Neural-network predictions for materials that may not exist (not first-principles results).

We ran ML-r²SCAN with HSE06 band edges on substitutional Mg on the Cu site in copper aluminum diselenide (P4̄m2) (in the growth that favours it most) (remark: further charges may be stable) and found that its E_form (E_F at midgap) is 0.70 eV. When the rhombohedral BaSiF₆(101̄0)/monoclinic Pt₅Se₄(001) interface is calculated with ML-r²SCAN+rVV10 (remark: this method failed a lab check), the interfacial work of separation is 0.31 J/m2. We ran ML-r²SCAN+rVV10 on Ag₄Ga₂Mg₂Ge₄Se₈S₇ (P2₁/c) and found that its ΔE_f is -0.57 eV atom⁻¹. When the Ca₂SrBa₆(0001) surface (P6̄m2) is calculated with ML-r2SCAN, the WF is 2.49 eV. We ran ML-r2SCAN on amorphous Ta₀.₁₂Si₀.₂₁N₀.₂₁H₀.₄₆ (2.296 g/cc) (remark: a learned potential made the glass) and found that its DC dielectric constant is 10.3. We ran ML-HSE06 on Y2LaIrO8 (Cmmm) and found that its ε_∞ is 5.80. We ran an ML model of a learned potential on amorphous Mg₀.₆₆Y₀.₁₉Si₀.₁₅O₁.₂₄₅ and found that its volumetric mass density is 3.49 g/cm³. We ran ML-HSE06 on substitutional Mn on the Zr site in ordered Hf₀.₅Zr₀.₅O₂ (P2₁) (remark: further charges may be stable) and found that its (0/-) level relative to the valence band maximum is 1.79 eV.